Compound & Space group & Case & Functional & Result \\
\hline
Au$_{3}$Pt$_{3}$Zr$_{2}$ & P6$_{3}$/mcm & (11-23) slab & an ML model of the study of adsorption in HSE06 (starting from r2SCAN+rVV10's structures) & E$_{ads}$ of CO (HSE06) -1.33 eV \\
Cr$_{3}$Ge$_{2}$Mo$_{3}$ & R32 & (10-11) slab & ML-RPBE & hydrogen adsorption energy calculated with the RPBE functional -0.76 eV \\
V2AuAl & P4/mmm & (100) surface & an ML model of the study of adsorption in HSE06 (starting from r2SCAN's structures) & sulfur adsorption energy calculated with the HSE06 hybrid functional -2.80 eV \\
terbium sesquioxide & Fddd & (001) slab & ML-RPBE & nitrogen adsorption energy calculated with the RPBE functional 2.11 eV \\
GaMgTe & R-3m & (0001) surface & ML-RPBE & carbon adsorption energy calculated with the RPBE functional 4.78 eV \\
Ge$_{3}$SSe$_{3}$ & P6$_{3}$/m & (30-31) slab & an ML model of the study of adsorption in HSE06 (starting from r2SCAN's structures) & hydrogen adsorption energy calculated with the HSE06 hybrid functional 0.29 eV \\
PbSb2O6 & P1 & (101) surface & ML-RPBE & nitrogen adsorption energy calculated with the RPBE functional 2.35 eV \\
Br$_{2}$Cl$_{4}$Cs$_{2}$V & I4/mmm & (103) slab & ML-RPBE & chlorine adsorption energy calculated with the RPBE functional 0.57 eV \\
InSn$_{2}$ & Pnma & (210) slab & ML-RPBE & carbon adsorption energy calculated with the RPBE functional 4.17 eV \\
InPaPt$_{2}$ & P2$_{1}$/m & (011) slab & ML-RPBE & carbon adsorption energy calculated with the RPBE functional 2.86 eV \\
Co$_{3}$MnNb$_{2}$ & P-62m & (11-21) slab & ML-RPBE & hydrogen adsorption energy calculated with the RPBE functional -0.75 eV \\
GaNi$_{2}$Ti$_{2}$ & P4$_{2}$/mnm & (100) slab & an ML model of the study of adsorption in HSE06+D4 (starting from r2SCAN's structures) & HSE06+D4 adsorption energy of nitrogen -2.34 eV \\
B$_{12}$GaGe$_{2}$Sc$_{9}$Sn$_{2}$ & C2 & (100) slab & an ML model of the study of adsorption in HSE06 (starting from r2SCAN's structures) & hydrogen adsorption energy calculated with the HSE06 hybrid functional -0.80 eV \\
Cu$_{5}$Sb$_{2}$ & C2/c & (100) slab & ML-RPBE & *CH$_{3}$ adsorption energy ΔE from RPBE 1.14 eV \\
Ru5Rh4 & R-3m & (01-12) surface & an ML model of the study of adsorption in HSE06 (starting from r2SCAN's structures) & E$_{ads}$ of CO (HSE06) -2.19 eV \\
LiScSe$_{4}$Zr & Pm & (010) slab & an ML model of the study of adsorption in HSE06+D4 (starting from r2SCAN's structures) & energy of adsorption of CO from the D4-corrected HSE06 hybrid functional -0.77 eV \\